Neural-network predictions for real and hypothetical materials (not calculations)

Q: What does ML-r2SCAN with HSE06 band edges give for TaPd2/AlGaN2(000-1) (remark: this method failed a lab check)?
A: The Schottky barrier to the conduction band is 2.13 eV.

Q: What does an ML model of an optimally tuned hybrid with spin-orbit coupling give for Zn2BeO3 (space group P42/mnm)?
A: The estimated electronic band gap is 4.73 eV.

Q: What does ML-r2SCAN+rVV10 give for amorphous As21Ge26Se53 (remark: a learned potential made the glass)?
A: The formation energy is -0.11 eV per atom.

Task: estimate the ML-r2SCAN+rVV10 result for amorphous P58Hf42 oxide (remark: a learned potential made the glass).
Answer: E-modulus 71 GPa

Task: estimate the ML-HSE06+SOC result for an InxAl1−xP (x = 0.25)/Al0.0625Ga0.9375As0.75P0.25 heterostructure, (001) orientation, at the in-plane lattice constant of AlAs (remark: this method failed a lab check).
Answer: conduction band offset of Al0.0625Ga0.9375As0.75P0.25 with respect to In0.25Al0.75P 0.21 eV

Task: estimate the ML-r2SCAN result for magnesium zinc oxide (Mg2ZnO3) (space group I4_122) (temperature: 300).
Answer: directionally averaged lattice thermal conductivity κl at room temperature for a monoisotopic composition (Peierls–Boltzmann equation, r2SCAN) 19.4 W/(m·K)

Task: estimate the ML-r2SCAN+rVV10 result for Te2As3H2SeI8 (space group P-6m2).
Answer: estimated electronic band gap 0.31 eV

Task: estimate the ML-HSE06 result for Au on Cu's site in Cu2GeS3 (space group Cc) (remark: further charges may be stable).
Answer: (0/+1) donor level above the valence band 0.22 eV